Output of a DFT surrogate for possibly hypothetical materials (not simulated directly)

Crystal & Space group & Method & Remark & Result \\
\hline
Bi$_2$Sb$_2$Te$_3$Se$_3$ & R3m, rhombohedral & ML-r2SCAN and r2SCAN+rVV10 & - & electronic permittivity 23 \\
NCuS$_2$ & P2$_1$2$_1$2$_1$, orthorhombic & ML-r²SCAN & - & static dielectric constant 8 \\
InAs0.1875P0.8125/In0.8125Al0.1875As0.875P0.125 on In0.125Ga0.875Sb(001) & - & ML-HSE06 + SOC & this method failed a lab check & electron barrier from the first layer into the second -0.1 eV \\
Cr$_3$Si/BAs (110) Schottky junction & - & ML-r²SCAN & - & interface energy 2.3 J/m² \\
Cs$_2$HgSb$_4$S$_8$ & P-1, triclinic & ML-HSE06+D3 & - & estimated band gap 2.5 eV \\
TiIr$_3$/ZnO (0001) Schottky junction & - & ML-r2SCAN with HSE06 band edges & this method failed a lab check & electron barrier -0.6 eV \\
Sr$_5$CaOs$_3$H$_{18}$ & I-4m2, tetragonal & ML-r²SCAN & - & shear modulus 34 GPa \\
Ti$_4$P$_3$/InAlAs$_2$ (110) Schottky junction & - & ML-r2SCAN with HSE06 band edges & this method failed a lab check & electron barrier 0.5 eV \\